Crystal & Functional & Remark & Result \\
\hline
Ba0.5Ca0.5TiO3/PbSn0.5Ti0.5O3 on K0.5Na0.5TaO3(001) & an ML model of a dielectric-dependent hybrid + SOC & this method failed a lab check & valence band discontinuity ΔE$_{v}$ (positive if higher in Ba$_{0.5}$Ca$_{0.5}$TiO$_{3}$) -0.74 eV \\
β-Al$_{0.25}$In$_{0.25}$Ga$_{1.5}$O$_{3}$–β-(Al$_{0.375}$Ga$_{0.625}$)$_{2}$O$_{3}$ heterointerface grown on β-In$_{0.25}$Ga$_{1.75}$O$_{3}$(010) & an ML model of a dielectric-dependent hybrid + SOC & this method failed a lab check & valence band discontinuity ΔE$_{v}$ (positive if higher in β-Al$_{0.25}$In$_{0.25}$Ga$_{1.5}$O$_{3}$) -0.03 eV \\
BiGaO$_{3}$–NaSbO$_{3}$ heterointerface grown on LaAl$_{0.25}$Sc$_{0.75}$O$_{3}$(001) & an ML model of a dielectric-dependent hybrid + SOC & this method failed a lab check & valence band discontinuity ΔE$_{v}$ (positive if higher in BiGaO$_{3}$) 1.46 eV \\
Sr0.5Pb0.5TiO3/La0.5Y0.5ScO3 on NdScO3(001) & an ML model of a dielectric-dependent hybrid + SOC & this method failed a lab check & valence band discontinuity ΔE$_{v}$ (positive if higher in Sr$_{0.5}$Pb$_{0.5}$TiO$_{3}$) 1.00 eV \\
β-AlIn$_{0.25}$Ga$_{0.75}$O$_{3}$–β-AlGaO$_{3}$ heterointerface grown on β-Al$_{0.75}$Ga$_{1.25}$O$_{3}$($\bar{2}$01) & an ML model of a dielectric-dependent hybrid + SOC & this method failed a lab check & valence band discontinuity ΔE$_{v}$ (positive if higher in β-AlIn$_{0.25}$Ga$_{0.75}$O$_{3}$) 0.22 eV \\
KTaO$_{3}$–Ca$_{0.5}$Pb$_{0.5}$Sn$_{0.5}$Ti$_{0.5}$O$_{3}$ heterointerface grown on SrTiO$_{3}$(001) & an ML model of a dielectric-dependent hybrid + SOC & this method failed a lab check & valence band discontinuity ΔE$_{v}$ (positive if higher in KTaO$_{3}$) -1.36 eV \\
β-Al$_{0.5}$In$_{0.25}$Ga$_{1.25}$O$_{3}$–β-(Al$_{0.625}$Ga$_{0.375}$)$_{2}$O$_{3}$ heterointerface grown on β-Al$_{0.25}$Ga$_{1.75}$O$_{3}$($\bar{2}$01) & an ML model of a dielectric-dependent hybrid + SOC & this method failed a lab check & valence band discontinuity ΔE$_{v}$ (positive if higher in β-Al$_{0.5}$In$_{0.25}$Ga$_{1.25}$O$_{3}$) 0.46 eV \\
β-(Al$_{0.625}$Ga$_{0.375}$)$_{2}$O$_{3}$–β-Ga$_{2}$O$_{3}$ heterointerface grown on β-Ga$_{2}$O$_{3}$(001) & an ML model of a dielectric-dependent hybrid + SOC & this method failed a lab check & valence band discontinuity ΔE$_{v}$ (positive if higher in β-Al$_{1.25}$Ga$_{0.75}$O$_{3}$) -0.18 eV \\